Estimated by a model fitted to DFT

| compound | space group | case | method | remark | result |
|---|---|---|---|---|---|
| monoclinic ZrO2 | - | complex of fluorine replacing an oxygen atom and tungsten substituting for zirconium | estimated HSE06 | shallow levels aren't counted | ε(+1/0) referenced to the valence band edge 4.5 eV |
| bulk 2H-WS2 | - | Al on W's site next to a vacancy of S | estimated HSE06 | shallow levels aren't counted | ε(-1/-2) − E_V 0.5 eV |
| monoclinic HfO2 | - | nitrogen at an oxygen site next to a tin atom occupying a hafnium site | ML-HSE06 | shallow levels aren't counted | +4/+3 level relative to the VBM 1.08 eV |
| rock-salt MgO | - | Ga at a site normally held by Mg and an extra C atom between lattice sites on neighbouring sites | ML-HSE06 | shallow levels aren't counted | E(-1/-2) − E_VBM 6.24 eV |
| wurtzite ZnO | - | H_i-Ni_i complex | estimated HSE06 | shallow levels aren't counted | transition level above valence band (+3/+2) 0.4 eV |
| In0.5Ga0.5As, with In and Ga in alternate (001) planes (the real alloy is mostly random) | - | silicon atom occupying a gallium site beside substitutional fluorine on the arsenic sublattice | ML-predicted HSE06 | shallow levels aren't counted | thermodynamic +1/-1 level above the valence band 0.51 eV |
| zircon, ZrSiO4 | - | 1NN complex of one Sc atom in place of a host Si atom with the Na-on-Zr substitution | estimated HSE06 | shallow levels aren't counted | ε(+2/+1) referenced to the valence band edge 0.07 eV |
| diamond | - | Au on C's site next to Ge on C's site | surrogate HSE06 | shallow levels aren't counted | 0/-1 thermodynamic level (from VBM) 2.03 eV |
| bixbyite Sc2O3 | - | interstitial C next to interstitial Ni | ML-estimated HSE06 | shallow levels aren't counted | thermodynamic +2/+1 level above the valence band 2.76 eV |
| hexagonal La2O3 | - | 1NN complex of S at a site normally held by O with Ca substituting for La | ML-HSE06 | shallow levels aren't counted | position of the +3/+1 level above the VBM 1.73 eV |
| orthorhombic Si2N2O | - | Mg occupying one Si site with the Si monovacancy as its nearest neighbour | ML-estimated HSE06 | shallow levels aren't counted | position of the -5/-6 level above the VBM 5.26 eV |
| beta-Si3N4 | - | In in place of one Si atom beside B replacing a Si atom | ML-estimated HSE06 | shallow levels aren't counted | ε(-1/-2) above the valence band maximum 1.71 eV |
| α-Al2O3 | - | first-neighbour pair formed by Fe substituting for Al and Ca occupying one Al site | ML-estimated HSE06 | shallow levels aren't counted | ε(-1/-2) above the valence band maximum 4.8 eV |
| tetragonal SrTiO3 | - | C on the Ti sublattice next to the Sn-on-Ti substitution | ML-HSE06 | shallow levels aren't counted | transition level above valence band (+1/0) 0.53 eV |
| cubic GaSb | - | substitutional Sc on the Ga site immediately neighbouring Ga substituting for Sb | estimated HSE06 | shallow levels aren't counted | transition level above valence band (0/-1) 0.18 eV |
| h-BN | P63/mmc | Lu on B's site next to Nb on B's site | ML-HSE06 | shallow levels aren't counted | 0/-1 ionization level above the VBM 4.73 eV |
| wurtzite BeO | - | C on Be's site next to Mg on Be's site | surrogate HSE06 | shallow levels aren't counted | -2/-4 charge-state transition energy above the VBM 8.51 eV |
| β-Ga2O3 | - | extra F atom between lattice sites and an extra Mn atom between lattice sites side by side | ML-predicted HSE06 | shallow levels aren't counted | +3/+2 charge-state transition energy above the VBM 0.29 eV |
| crystalline InGaZnO4, with Ga and Zn ordered in rows | - | substitutional Al on the Zn site in the first coordination shell of the Fe-on-Ga substitution | estimated HSE06 | shallow levels aren't counted | +1/0 level relative to the VBM 2.31 eV |
| rutile SnO2 | - | one La atom in place of a host Sn atom paired with H at an interstitial site at nearest-neighbour distance | surrogate HSE06 | shallow levels aren't counted | transition level for +2/+1 relative to the VBM 0.1 eV |
| zinc-blende InP | F-43m | Fe_In-V_In pair | ML-predicted HSE06 | shallow levels aren't counted | thermodynamic charge transition level (+1/0) from the valence band 0.18 eV |
| c-In2O3 | - | Ga on In's site next to interstitial C | ML-estimated HSE06 | shallow levels aren't counted | ε(+4/+2) above the valence band maximum 1.79 eV |
| 4H-SiC | - | Ga on C's site next to Ta on C's site | ML-estimated HSE06 | shallow levels aren't counted | thermodynamic 0/-1 level above the valence band 3.05 eV |
| α-quartz SiO2 | - | nearest-neighbour pair of a single Si vacancy and the H_i defect | ML-estimated HSE06 | shallow levels aren't counted | transition level for -1/-2 relative to the VBM 4.89 eV |
| HfZrO4 | Pc | extra, interstitial F atom beside Ba substituting for Hf, an ordered alloy | estimated HSE06 | shallow levels aren't counted | transition level above valence band (0/-1) 1.05 eV |
| fluorite CaF2 | - | F substituting for Ca paired with an extra, interstitial N atom | surrogate HSE06 | shallow levels aren't counted | transition level for -2/-3 relative to the VBM 7.11 eV |
| cubic Y2O3 | Ia-3 | single C atom replacing Y in the first coordination shell of the Sb-on-Y substitution | surrogate HSE06 | shallow levels aren't counted | (-1/-3) level measured from the valence band maximum 4.61 eV |
| molybdenite (MoS2) | P63/mmc | interstitial Ni in the first coordination shell of an empty Mo lattice site | estimated HSE06 | shallow levels aren't counted | ε(0/-1) − E_V 0.5 eV |
| diamond cubic Si | Fd-3m | 1NN complex of substitutional B on the Si site with one Pd atom in place of a host Si atom | ML-estimated HSE06 | shallow levels aren't counted | +1/0 thermodynamic level (from VBM) 0.31 eV |
| zinc-blende GaAs | F-43m | substitutional Cu on the Ga site with Fe on the Ga sublattice as its nearest neighbour | surrogate HSE06 | shallow levels aren't counted | E(0/-1) − E_VBM 0.21 eV |
| hafnon (HfSiO4) | - | V_O-Cl_i pair | estimated HSE06 | shallow levels aren't counted | thermodynamic charge transition level (+1/-1) from the valence band 4.72 eV |
| wurtzite GaN | P63mc | Cu atom at an interstitial site beside O substituting for N | estimated HSE06 | shallow levels aren't counted | (+2/0) level measured from the valence band maximum 2.37 eV |